# Learned estimates of DFT results

a-ZrO2 with a crystalline Mo3Zn overlayer was studied in ML-r2SCAN (remark: a learned potential made the glass; this method failed a lab check), where its WF_eff equals 4.0 eV.
a-ZrO2 with a CdZr overlayer, with 7 interfacial O atoms per nm² was studied in ML-r2SCAN (remark: a learned potential made the glass; this method failed a lab check), where its WF_eff equals 3.8 eV.
crystalline Ta3HfN4 on amorphous Al2O3 was studied in ML-r2SCAN (remark: a learned potential made the glass; this method failed a lab check), where its WF_eff equals 4.7 eV.
a-ZrO2 with a Hf3Pt overlayer was studied in ML-r2SCAN (remark: a learned potential made the glass; this method failed a lab check), where its WF_eff equals 3.7 eV.
Within ML-r2SCAN, a-Al2O3 with a Zr3Ru overlayer (remark: a learned potential made the glass; this method failed a lab check) is found to have a WF_eff of 3.7 eV.
WMg on amorphous SiO2 was studied in ML-r2SCAN (remark: a learned potential made the glass; this method failed a lab check), where its WF_eff equals 3.3 eV.
a-ZrO2 with an Al3Hf overlayer was studied in ML-r2SCAN (remark: a learned potential made the glass; this method failed a lab check), where its WF_eff equals 3.7 eV.
Within ML-r2SCAN, a-HfO2 with an IrPt overlayer, with 4.5 interfacial O atoms per nm² (remark: a learned potential made the glass; this method failed a lab check) is found to have a WF_eff of 5.8 eV.
Within ML-r2SCAN, a-Al2O3 with a W3Zn overlayer (remark: a learned potential made the glass; this method failed a lab check) is found to have a WF_eff of 4.0 eV.
a-HfO2 with a largely disordered PtTi overlayer, with 7 interfacial O atoms per nm² was studied in ML-r2SCAN (remark: a learned potential made the glass; this method failed a lab check), where its WF_eff equals 4.3 eV.
Within ML-r2SCAN, BeZr on amorphous HfSiO4 (remark: a learned potential made the glass; this method failed a lab check) is found to have a WF_eff of 3.9 eV.
crystalline Tc on amorphous ZrO2 was studied in ML-r2SCAN (remark: a learned potential made the glass; this method failed a lab check), where its WF_eff equals 4.2 eV.
Within ML-r2SCAN, a-HfO2 with an Au3V overlayer (remark: a learned potential made the glass; this method failed a lab check) is found to have a WF_eff of 4.4 eV.
Within ML-r2SCAN, Be3Os on amorphous ZrO2 (remark: a learned potential made the glass; this method failed a lab check) is found to have a WF_eff of 3.8 eV.
Ru3Tc on amorphous ZrO2 was studied in ML-r2SCAN (remark: a learned potential made the glass; this method failed a lab check), where its WF_eff equals 4.4 eV.
Within ML-r2SCAN, a-HfSiO4 with a MnSi overlayer (remark: a learned potential made the glass; this method failed a lab check) is found to have a WF_eff of 4.5 eV.
a-ZrO2 with a VIr overlayer was studied in ML-r2SCAN (remark: a learned potential made the glass; this method failed a lab check), where its WF_eff equals 4.3 eV.
a-SiO2 with a crystalline NbTaC2 overlayer was studied in ML-r2SCAN (remark: a learned potential made the glass; this method failed a lab check), where its WF_eff equals 4.0 eV.
Within ML-r2SCAN, a-Al2O3 with a Be3Co overlayer (remark: a learned potential made the glass; this method failed a lab check) is found to have a WF_eff of 3.7 eV.
a-SiO2 with a crystalline NbTiN2 overlayer was studied in ML-r2SCAN (remark: a learned potential made the glass; this method failed a lab check), where its WF_eff equals 3.5 eV.
Within ML-r2SCAN, a-HfO2 with a crystalline Rh3Nb overlayer, with 2 interfacial O atoms per nm² (remark: a learned potential made the glass; this method failed a lab check) is found to have a WF_eff of 4.6 eV.
Within ML-r2SCAN, a-HfSiO4 with a TaZn overlayer (remark: a learned potential made the glass; this method failed a lab check) is found to have a WF_eff of 4.1 eV.
Within ML-r2SCAN, crystalline Mo3Rh on amorphous HfO2 with 2 O/nm² between them (remark: a learned potential made the glass; this method failed a lab check) is found to have a WF_eff of 4.3 eV.
crystalline NbTaC2 on amorphous ZrO2 with 2 O/nm² between them was studied in ML-r2SCAN (remark: a learned potential made the glass; this method failed a lab check), where its WF_eff equals 4.6 eV.